Task: estimate the ML-r2SCAN meta-GGA result for orthorhombic GaCoNiSn in Pmmm, orthorhombic.
Answer: E_form -0.06 eV/atom